These calculated values have been blurred a little, so none is exact.

Modelling a complex of C incorporated on the Si sublattice and a K interstitial defect in quartz (silica) (P3_221, no. 154) with approximate DFT-r2SCAN, one finds that the E_bind (isolated defects minus complex) for (C_Si-K_i)^+1 from C_Si^0 + K_i^+1 is -0.16 eV.
The short answer is that the approximate DFT-r2SCAN E_bind (isolated defects minus complex) for (W_Mo-v_S)^0 from W_Mo^0 + v_S^0 for W on Mo's site next to a vacancy of S in 2H-MoS2 (P63/mmc) is about 0.38 eV.
The E_bind (isolated defects minus complex) for Fermi level at the conduction band minimum that approximate DFT-HSE06 assigns to a complex of S incorporated on the O sublattice and a missing O atom in alpha-quartz silica (remark: S_O–v_O(-2) has rearranged away from the named sites; the host may rearrange around S_O–v_O(-2)) is 0.9 eV.
For a complex of C incorporated on the Si sublattice and C incorporated on the Si sublattice in alpha-quartz silica (P3_221, no. 154), we find the approximate DFT-HSE06 E_bind (isolated defects minus complex) for (C_Si-C_Si)^+1 from C_Si^0 + C_Si^+1 to be about 1.45 eV.
The value we adopt for the approximate DFT-HSE06 E_bind (isolated defects minus complex) for Fermi level at the conduction band minimum of a complex of a substitutional Bi atom and a substitutional C atom in diamond cubic silicon (Fd-3m, no. 227) is 0.6 eV.
If you need the E_bind (isolated defects minus complex) for (C_O-F_O)^+1 from C_O^0 + F_O^+1 for a complex of C incorporated on the O sublattice and F incorporated on the O sublattice in beta-gallium(III) oxide, approximate DFT-r2SCAN gives 0.15 eV.
Going by approximate DFT-r2SCAN, the E_bind (isolated defects minus complex) for (Cl_O-v_O)^+1 from Cl_O^+1 + v_O^0 for a complex of Cl incorporated on the O sublattice and a missing O atom in wurtzite zinc oxide (P6_3mc, no. 186) should be 0.00 eV.
Within approximate PBE0, the E_bind (isolated defects minus complex) for (F_O-H_i)^-2 from F_O^-1 + H_i^-1 for a complex of F incorporated on the O sublattice and a H interstitial defect in ordered Hf0.5Zr0.5O2 (Pc, no. 7, an ordered alloy) comes to 0.51 eV.
If approximate PBE0 is used for C on O's site next to Sn on Si's site in α-quartz SiO2 (P3221) (remark: C_O–Sn_Si(+2) may not be converged; the host may rearrange around C_O–Sn_Si(+2)), the resulting E_bind (isolated defects minus complex) for (C_O-Sn_Si)^+2 from C_O^+2 + Sn_Si^0 is about 2.73 eV.
Based on approximate DFT-r2SCAN, the E_bind (isolated defects minus complex) for (C_Al-O_i)^-3 from C_Al^-1 + O_i^-2 for a complex of C incorporated on the Al sublattice and a native O interstitial in sapphire (aluminum oxide) is estimated at 2.6 eV.
